# Machine-learning estimates (not calculations)

We ran ML-r2SCAN on ZrFePo (F-43m) and found that its electron Fröhlich coupling constant is 0.37.
We ran ML-r2SCAN on Li4CdInGa7P10 (F-43m) and found that its electron Fröhlich coupling constant is 0.32.
When AgPSe3 (C2/m) is calculated with ML-r2SCAN, the electron Fröhlich coupling constant is 0.6.
When CaSnF6 (R-3, No. 148) is calculated with ML-r2SCAN, the electron Fröhlich coupling constant is 5.